# Estimates from a network trained on simulations for known or invented materials (not first-principles results)

[ML-DFT-HSE06] Sr3Al2In2Sb5P (P-4m2): high-frequency relative permittivity = 11.1
[ML-HSEsol] Sr3In2As4 (I4/mcm): high-frequency relative permittivity = 9.5
[ML-r²SCAN and PBEsol+U] Sr2AlTl2GaS6 (Cmc2_1): high-frequency relative permittivity = 6.11
[ML-r²SCANh] Mg6Zn12Cd3Si15Bi3As31 (P1): high-frequency relative permittivity = 10.2
[ML-DFT-HSE06] Sc3PO7 (C222_1): high-frequency relative permittivity = 3.87
[ML-DFT-r2SCAN] BaLa2Ga2As4 (P-4): ion-clamped dielectric constant (r²SCAN) = 13.4
[ML-DFT-HSE06] CsSrFeF6 (P2_1/c): high-frequency relative permittivity = 2.22
[ML-DFT-r2SCAN] RuNb3O10 (I4/mmm): high-frequency relative permittivity = 8.4
[ML-DFT-HSE06] LiW3O8 (P-1): high-frequency relative permittivity = 6.48
[ML-DFT-HSE06] Eu8W9Mo3O48 (R3): high-frequency relative permittivity = 3.21
[ML-DFT-r2SCAN] Ca8Mg7SnO16 (Cm): ion-clamped dielectric constant (r²SCAN) = 3.81
[ML-DFT-r2SCAN] C6H8N10 (P2_1/c): ion-clamped dielectric constant (r²SCAN) = 2.99
[ML-PBE0] BaPb3O4 (Pm-3m): high-frequency relative permittivity = 5.76
[ML-DFT-HSE06] LiBO2 (Pbcm): high-frequency relative permittivity = 2.47
[ML-PBE0] Sr2YMn2FeO9 (P2_1/c): high-frequency relative permittivity = 6.23
[ML-r²SCAN and r²SCAN+rVV10] Tl2SnGeTe4 (I-42m): high-frequency relative permittivity = 15.0